Surrogate-model predictions

monoclinic Lu2WO6(100)/rhombohedral ZnSnF6(01-12) junction by ML-predicted r2SCAN+rVV10 => work of separation 1.09 J/m²
hexagonal Ho(10-10)/C49 HfGe2(001) junction by ML-predicted r2SCAN+rVV10 => work of separation 2.94 J/m²
P-3m1 Sb2Te(0001) on Pnma Pd3B(001) by ML-predicted r2SCAN+rVV10 => work of separation 1.47 J/m²
hexagonal Mo2GaC(10-12)/orthorhombic RuB2(100) junction by ML-predicted r2SCAN+rVV10 => work of separation 3.1 J/m²